Surrogate-model predictions

The N_i–N_O center in monoclinic HfO2 was studied in surrogate hybrid DFT (HSE06) (remark: shallow levels aren't counted), where its transition level above valence band (+2/+1) equals 2.11 eV.
Within ML-predicted DFT (r2SCAN), migration of the Ru_Si–Vac_Si pair in SiC [P6_3mc] (4H, q=0) is found to have a migration barrier of 5.09 eV.